Estimates for ideal, clean interfaces

ML-predicted r²SCAN+rVV10 run on P42/mnm IrO2(100) on P63mc BeO(10-10) (remark: this method failed a lab check: work of separation) finished: work of separation = 1.99 J/m²
ML-predicted r²SCAN+rVV10 run on C49 ZrSi2(010) grown on tetragonal Ba3SiO5(001) (remark: this method failed a lab check: work of separation) finished: work of separation = 1.33 J/m²
ML-predicted r²SCAN+rVV10 run on tetragonal Hf2Si(001) grown on cubic PtSn2(110) finished: work of separation = 3.03 J/m²
ML-predicted r²SCAN+rVV10 run on tetragonal TaAs(103) grown on cubic RbBr(100) (remark: this method failed a lab check: work of separation) finished: work of separation = 0.31 J/m²
ML-predicted r²SCAN+rVV10 run on Pm-3m FeNi3(110) on Fm-3m LaTe(100) finished: work of separation = 2.19 J/m²
ML-predicted r²SCAN+rVV10 run on monoclinic Ga2O3(100) grown on cubic KBr(110) finished: work of separation = 0.34 J/m²
ML-predicted r²SCAN+rVV10 run on rhombohedral Sb(0001) grown on hexagonal SrAgP(0001) (remark: this method failed a lab check: work of separation) finished: work of separation = 0.77 J/m²
ML-predicted r²SCAN+rVV10 run on tetragonal WSi2(101) grown on hexagonal Zr(10-10) finished: work of separation = 4.18 J/m²